ML-r2SCAN+rVV10 on a learned potential's paths gives Va_Cl migration in tetragonal Ra5Sb3Cl (I4/mcm, no. 140) (ion charge: -1, path: the easiest) a migration barrier of 2.08 eV.
ML-r2SCAN on a learned potential's paths gives diffusion of interstitial potassium in hexagonal ordered K0.5Li0.5C6 (P6/mmm, no. 191) (path: the easiest) a migration barrier of 0.84 eV.
ML-r2SCAN on a learned potential's paths gives diffusion of interstitial iridium in cubic Ir7Mn (Fm-3m, no. 225) (path: the easiest) a migration barrier of 0.94 eV.
ML-HSE06 on a learned potential's paths predicts that Va_F migration in orthorhombic CrCuF8 (Cmcm, no. 63) (ion charge: -1, path: the easiest) has a migration barrier of 0.48 eV.
ML-HSE06 on a learned potential's paths predicts that Va_La migration in monoclinic LaSb5 (P21/m, no. 11) (ion charge: 3, path: the easiest) has a migration barrier of 1.70 eV.
ML-HSE06 on a learned potential's paths predicts that Va_O migration in rhombohedral SnMnO3 (R-3, no. 148) (ion charge: -2, path: the easiest) has a migration barrier of 0.81 eV.
ML-r2SCAN on a learned potential's paths predicts that Va_F migration in orthorhombic LaF3 (Pnma, no. 62) (ion charge: -1, path: the easiest) has a migration barrier of 0.18 eV.
ML-r2SCAN on a learned potential's paths gives Va_W migration in orthorhombic W2N (Pbcn, no. 60) (path: the easiest) a migration barrier of 2.69 eV.